Values estimated by a neural network for known or invented materials (not simulated directly)

We ran ML-HSE06 with spin–orbit coupling on In0.3125Ga0.6875As/AlP on Zn0.1875Mg0.8125S(001) (remark: this method failed a lab check) and found that its conduction band discontinuity ΔEc (positive if higher in AlP) is -0.1 eV. When In0.875Al0.125As/In0.4375Al0.5625As0.75Sb0.25 on AlP(110) is calculated with ML-HSE06 with spin–orbit coupling (remark: this method failed a lab check), the conduction band discontinuity ΔEc (positive if higher in In0.4375Al0.5625As0.75Sb0.25) is 0.3 eV.